Estimates, from a fitted model

Table. ML-estimated electron affinity [eV].
Rb2LiVFe2Te7 3.94
CsTeCl3 3.39
Br3CGeH5N2 3.46
SrGa3BiO7 2.40
SI4 4.15
S0.03Te0.97 4.68
Cs3P 0.57
Li3CeP2 3.45
Rb6Ta4O25 1.03
Sc2CS5 4.14
Ba0.6Sr0.4F2 (Fm-3m, cubic) -0.24
beryllium phosphide (P4_2/nmc, tetragonal) 3.25
Ir0.6365Rh0.0335S2 4.88
CaYb3Al3O10 2.63
Sr2V4GeSe10 4.28
SnH6I3NO 3.36